Predictions of a model fitted to DFT for real and hypothetical materials (not first-principles results)

[ML-hybrid DFT (HSE06)] Li2YUF8 in I-4: predicted band gap E_g = 3.25 eV
[ML-r2SCAN+rVV10 with HSE06 band edges] α-BiTaO4(110)/α-AlAsO4(01-12) interface: VBO (film − the substrate) = 1.19 eV
[ML-DFT (r2SCAN)] La2LuZr4S10 in Cm: E_form = -2.09 eV/atom
[ML-r2SCAN+rVV10] Fe2AlS4 in Fd-3m, neutral missing aluminum atom (VAl), Al-rich limit: energy of formation = 3.36 eV
[ML-hybrid DFT (HSE06)] NaMnPdO4 in Imma, (101) facet, from the bulk band edges: ionization potential (IP) = 4.38 eV
[ML-r2SCAN, quasi-harmonic to first order] ZnTl2S4 in P4122: α_V/3 at 300 K (r2SCAN) = 11.8 ppm/°C
[ML-r2SCAN+rVV10] Mg6Ga3Se5S4 in P-1, T/K = 300: isotopically pure κ_ph = 2.74 W/(m K)
[ML-r2SCAN+rVV10] Rb3TlNp2S6 in I-4: incompressibility = 35.0 GPa